ML-DFT (r2SCAN) gives MgCoNiB2Ir5 (P4/mbm) a minimum unscreened ħω_p over polarizations of 2.79 eV. ML-r2SCAN+rVV10 gives BTe (P-3m1) a bulk modulus under hydrostatic loading of 25 GPa. ML-DFT (r2SCAN) gives Y6Pt2Zn (Immm) (remark: probably metallic, and in good metals electrons carry most of the heat) a theoretical minimum κ_L of 0.477 W m-1 K-1. ML-DFT (r2SCAN) predicts that Nb10Ac6N (P-31m) has an imaginary part of the interband dielectric function at 1.5 eV of 32.0. ML-DFT (r2SCAN) gives BaMgGe (P6_3/mmc) an imaginary part of the interband dielectric function at 3 eV of 12.8. ML-DFT (r2SCAN) gives Sc2RuGaC (P4/mmm) a ratio of absorption cross-section to particle volume for a small sphere suspended in water at wavelengths of 400 to 700 nm of 14.5 μm²/μm³. ML-r2SCAN+rVV10 gives Bi(0001) bonded to SrSnO3(001) (orthorhombic perovskite type) (remark: this method failed a lab check) a W_adh (upper limit 2 × metal surface energy) of 0.497 J/m². ML-DFT (r2SCAN) predicts that In2MnHf2As5 (C2/m) has an abs(P(E_F)) of 2.7 %. ML-r2SCAN shifted to the HSE06 gap predicts that CaBiSbO5 (Pbam) has a predicted excess of the optical onset over the energy gap of 0.555 eV. ML-DFT (r2SCAN) gives Ta5Ag4In (P4/mmm) a P-wave velocity V_P of 4.07 km/s. ML-DFT (r2SCAN) gives GdS2 (P4_12_12) a stiffness matrix element C11 of 121 GPa. ML-DFT (r2SCAN) gives a neutral Hf vacancy in HfSnO3 (R3c) (under hafnium-rich conditions) an unrelaxed defect formation energy of 17.1 eV.